| compound | symmetry | method | fraction of incident sunlight absorbed by an opaque specimen [%] |
|---|---|---|---|
| SrNiAuGa | P4/nmm | ML-DFT (r2SCAN) | 37.5 |